trigonal O$_6$Sn$_2$Ti (P$\bar{3}$1m, trigonal) by ML-r²SCAN -> effective mass of holes 2.02 m_0
NaSm3SiS7 (P6_3) by ML-r²SCAN -> effective mass of holes 1.61 m_0